Estimates for ideal, clean interfaces

Crystal & Theory & Remark & Work of separation [J/m²] \\
\hline
tetragonal CoPt(100)/cubic ScAl3(110) interface & ML-r2SCAN+rVV10 & - & 4.01 \\
Fm-3m PtSn2(110) on Pm-3m ZrRu(110) & ML-r2SCAN+rVV10 & - & 3.31 \\
fcc Cu(111)/cubic antiperovskite Ca3PN(110) interface & ML-r2SCAN+rVV10 & this method failed a lab check: work of separation & 1.12 \\
Fm-3m Pt(110) on Cc Cu2SiSe3(010) & ML-r2SCAN+rVV10 & this method failed a lab check: work of separation & 2.39 \\
cubic PtAl(111)/rhombohedral Cs2O(0001) interface & ML-r2SCAN+rVV10 & this method failed a lab check: work of separation & 0.67 \\
P21/m MoTe2(001) on P21/c ZrO2(11-1) & ML-r2SCAN+rVV10 & this method failed a lab check: work of separation & 0.46 \\
cubic Xe(100)/cubic InAs(100) interface & ML-r2SCAN+rVV10 & - & 0.18 \\
antifluorite K2Te(111)/orthorhombic Bi2MoO6(120) interface & ML-r2SCAN+rVV10 & - & 0.63 \\
Fm-3m CaS(100) on I4/mmm Ca4Sb2O(001) & ML-r2SCAN+rVV10 & - & 0.44 \\
Cu3Au(111) on TiSi(210) (FeB structure) & ML-r2SCAN+rVV10 & this method has passed no lab check, and failed one on pairs that react & 2.83 \\
hexagonal Mg(0001)/rhombohedral NaN3(01-12) interface & ML-r2SCAN+rVV10 & this method failed a lab check: work of separation & 0.39 \\
tetragonal PdS(001)/matlockite-type PbBrF(001) interface & ML-r2SCAN+rVV10 & - & 0.33 \\
interface between Ca(111) and TaB(111) (CrB structure) & ML-r2SCAN+rVV10 & this method has passed no lab check, and failed one on pairs that react & 2.41 \\
Fd-3m LiZn(110) on Pnma Mg2SiO4(010) & ML-r2SCAN+rVV10 & this method failed a lab check: work of separation & 1.47 \\
Fm-3m NdTe(100) on Cmcm TaB(001) & ML-r2SCAN+rVV10 & - & 2.19 \\
cubic SrTl(111)/γ-Ni(100) interface & ML-r2SCAN+rVV10 & - & 2.44 \\
hexagonal VP(10-10)/rhombohedral MoB2(10-14) interface & ML-r2SCAN+rVV10 & - & 2.56 \\
cubic Mo3Ge(100)/zinc-blende BN(100) interface & ML-r2SCAN+rVV10 & this method failed a lab check: work of separation & 3.61 \\
tetragonal Ga2AsP(100) [zincblende (110)]/cubic perovskite KMgH3(100) interface & ML-r2SCAN+rVV10 & - & 0.74 \\
Fm-3m PtSn2(111) on P63/mmc Zr2N2S(0001) & ML-r2SCAN+rVV10 & this method failed a lab check: work of separation & 0.72 \\
Pm-3m ScRh3(100) on Fdd2 Au2O3(010) & ML-r2SCAN+rVV10 & this method failed a lab check: work of separation & 4.71 \\
R-3m Bi2Te3(0001) on R-3 SbI3(0001) & ML-r2SCAN+rVV10 & - & 0.25 \\
P63/mmc Re(0001) on Cmc21 Zn2PN3(100) & ML-r2SCAN+rVV10 & this method failed a lab check: work of separation & 2.44 \\
tetragonal ZrH2(101)/cubic ScPt(111) interface & ML-r2SCAN+rVV10 & - & 2.24 \\
monoclinic ZrSe3(101)/orthorhombic ZnAs(010) interface & ML-r2SCAN+rVV10 & - & 0.42 \\
cubic V3Si(111)/CrVO4-type InVO4(010) interface & ML-r2SCAN+rVV10 & this method failed a lab check: work of separation & 2.68 \\
orthorhombic PdSi(011)/hexagonal ZrB2(11-20) interface & ML-r2SCAN+rVV10 & - & 3.83 \\
cubic TbHg(100)/trigonal La2O2Se(0001) interface & ML-r2SCAN+rVV10 & this method failed a lab check: work of separation & 1.61 \\
cubic PdCu3(110)/orthorhombic CuSe2(001) interface & ML-r2SCAN+rVV10 & - & 2.12 \\
interface between Y(0001) and Hf-terminated SrHfO3(010) (orthorhombic perovskite structure) & ML-r2SCAN+rVV10 & this method failed a lab check: a work of adhesion's change between two substrates & 1.96 \\
MAX-phase Zr2InN(0001)/tetragonal Cu2CdSnS4(001) interface & ML-r2SCAN+rVV10 & this method failed a lab check: work of separation & 3.37 \\
cubic SrPd2(110)/NiAs-type RhTe(10-10) interface & ML-r2SCAN+rVV10 & - & 1.81 \\